# Values estimated by a neural network for materials that may not exist (not calculations)

[ML-r²SCAN+rVV10] BeCdSe2 in P-4m2, Cd and Be on each other's sites, charge: 0: energy cost of swapping two nearby atoms = -0.1 eV
[ML-DFT-r2SCAN] RbAg3SeS in C2/m, S and Rb on each other's sites, charge: 0: energy cost of swapping two nearby atoms = 3.1 eV
[ML-DFT-r2SCAN] trigonal Cr2NaO8Rb3 in P-3m1, Cr and Na on each other's sites, charge: 0: energy cost of swapping two nearby atoms = 4.3 eV
[ML-DFT-r2SCAN] tetragonal Al2AuY3 in P4/mmm, Au and Y on each other's sites, charge: 0: energy cost of swapping two nearby atoms = 1.9 eV
[ML-r²SCAN+rVV10] monoclinic CuGeTe4 in C2/m, Ge and Cu on each other's sites, charge: 0: energy cost of swapping two nearby atoms = 0.3 eV
[ML-DFT-r2SCAN] monoclinic AgF3Ho2N4Si2 in C2/c, Ag and Ho on each other's sites, charge: 0: energy cost of swapping two nearby atoms = 2.8 eV
[ML-r²SCAN+rVV10] tetragonal Al4S3Se in P-4, Al and S on each other's sites, charge: 0: energy cost of swapping two nearby atoms = 4.2 eV
[ML-DFT-r2SCAN] Ni4Al11 in P-1, Al and Ni on each other's sites, charge: 0: energy cost of swapping two nearby atoms = 1.7 eV